(Ho,Lu)O$_{x}$-inserted amorphous SiO$_{2}$/HfO$_{2}$ (inserted cations: 75% Ho, 25% Lu) / ML-r2SCAN (remark: a learned potential made the glass; this method failed a lab check; the HfO2 is largely crystalline) / V$_{th}$ shift -0.31 V
Al/GaSb$_{0.25}$As$_{0.75}$ heterojunction grown on AlAs$_{0.9375}$P$_{0.0625}$(001) / ML-HSE06 + SOC (remark: this method failed a lab check) / ΔE$_{c}$ (GaAs$_{0.75}$Sb$_{0.25}$ relative to Al) 0.2 eV